Machine-learning estimates, not calculations

{"compound": "InGaZnO4", "space_group": "P2/m", "system": "Nb on Ga's site next to interstitial vanadium (V, which isn't a vacancy), an ordered alloy", "method": "ML-HSE06", "remark": "shallow levels aren't counted", "(1+/2+) level relative to the valence band maximum [eV]": 2.76}
{"compound": "4H-silicon carbide", "system": "Cl_C-Na_i complex", "method": "ML-predicted HSE06", "remark": "shallow levels aren't counted", "(3+/4+) level relative to the valence band maximum [eV]": 1.11}
{"compound": "monoclinic zirconium dioxide", "system": "Cl_O-C_i complex", "method": "ML-predicted HSE06", "binding energy (Cl_O′ + C_i′′ → (Cl_O-C_i)′′′, > 0 is attractive) [eV]": 0.49}
{"compound": "baddeleyite-type hafnia", "system": "I_O-C_i complex", "method": "ML-estimated HSE06", "remark": "shallow levels aren't counted", "(2-/1-) level relative to the valence band maximum [eV]": 5.02}
{"compound": "wurtzite GaN", "space_group": "P63mc", "system": "Fe on Ga's site next to Lu on Ga's site", "method": "ML-predicted HSE06", "binding energy (Fe_Ga× + Lu_Ga× + h⁺ → (Fe_Ga-Lu_Ga)•, > 0 is attractive) [eV]": 0.1}
{"compound": "β-gallium(III) oxide", "space_group": "C2/m", "system": "Cl_O-Cu_i complex", "method": "ML-HSE06", "remark": "shallow levels aren't counted", "(2+/3+) level relative to the valence band maximum [eV]": 1.49}
{"compound": "HZO", "space_group": "Pc", "system": "Ag_Hf-O_Zr complex, alloy with ordered site occupancy", "method": "estimated HSE06", "remark": "shallow levels aren't counted", "(1-/0) level relative to the valence band maximum [eV]": 1.42}
{"compound": "α-aluminum oxide", "space_group": "R-3c", "system": "Fe_Al-N_i complex", "method": "ML-HSE06", "remark": "shallow levels aren't counted", "(1+/2+) level relative to the valence band maximum [eV]": 1.39}
{"compound": "indium(III) phosphide", "system": "La_In-Mo_In complex", "method": "ML-HSE06", "binding energy (La_In× + Mo_In• → (La_In-Mo_In)•, > 0 is attractive) [eV]": 0.16}
{"compound": "zirconium orthosilicate", "space_group": "I41/amd", "system": "In_Zr-Li_Si complex", "method": "ML-HSE06", "binding energy (In_Zr′ + Li_Si′ → (In_Zr-Li_Si)′′, > 0 is attractive) [eV]": 0.02}
{"compound": "germanium", "system": "P_Ge-S_Ge complex", "method": "estimated HSE06", "remark": "shallow levels aren't counted", "(1-/1+) level's depth below the conduction band minimum [eV]": 0.01}
{"compound": "HfSiO4", "space_group": "I41/amd", "system": "B on Si's site next to Mn on Si's site", "method": "estimated HSE06", "binding energy (B_Si′ + Mn_Si• → (B_Si-Mn_Si)×, > 0 is attractive) [eV]": 0.67}
{"compound": "alpha-quartz silicon dioxide", "space_group": "P3221", "system": "Ba_Si-Na_i complex", "method": "ML-estimated HSE06", "binding energy (Ba_Si′ + Na_i• → (Ba_Si-Na_i)×, > 0 is attractive) [eV]": 1.92}
{"compound": "gallium(III) phosphide", "system": "Ta_Ga-V_P complex", "method": "ML-HSE06", "remark": "shallow levels aren't counted", "(0/1+) level's depth below the conduction band minimum [eV]": 1.21}